Surrogate-model predictions

Formula	Functional	Remark	Work of separation [J/m²]
film of Ag (001) on B-terminated aluminium diboride-type ScB2 (0001)	ML-r2SCAN+rVV10	this method has passed no lab check, and failed one on pairs that react	2.9
P63/mmc WS2(0001) on P4/nmm BiOI(001)	ML-r2SCAN+rVV10	-	0.3
cubic Ta (111)/cubic Pd (111) junction	ML-r2SCAN+rVV10	-	4.9
tetragonal TiAl (101)/tetragonal BaNb4O6 (001) junction	ML-r2SCAN+rVV10	-	1.9
orthorhombic Pd2B (110)/orthorhombic Ag2SiO3 (001) junction	ML-r2SCAN+rVV10	this method failed a lab check: work of separation	2.1
Cmcm ZrSi(001) on P2/c InNbO4(010)	ML-r2SCAN+rVV10	this method failed a lab check: work of separation	1.8
F-43m BAs(110) on Fm-3m SrPo(100)	ML-r2SCAN+rVV10	-	0.5
cubic KCl (100)/cubic SrTe (100) junction	ML-r2SCAN+rVV10	-	0.2
tetragonal Rb2HgO2 (001)/cubic ZrOS (100) junction	ML-r2SCAN+rVV10	-	1.2
hexagonal Ta5N6 (0001)/cubic Ag (111) junction	ML-r2SCAN+rVV10	-	2.4
tetragonal Ti5Te4 (100)/hexagonal Mg (10-11) junction	ML-r2SCAN+rVV10	-	0.6
cubic CoAl (110)/cubic VFeSb (100) junction	ML-r2SCAN+rVV10	this method failed a lab check: work of separation	2.7
hexagonal Nb3S4 (10-10)/tetragonal CuAlSe2 (110) junction	ML-r2SCAN+rVV10	this method failed a lab check: work of separation	0.9
rhombohedral Ti8C5 (01-12)/cubic CoO (100) junction	ML-r2SCAN+rVV10	this method failed a lab check: work of separation	3.3
P-3m1 PtSe2(0001) on P6/mmm ScB2(10-11)	ML-r2SCAN+rVV10	-	1.2
tetragonal Nb5Ge3 (101)/tetragonal Mo2N (101) junction	ML-r2SCAN+rVV10	-	4.6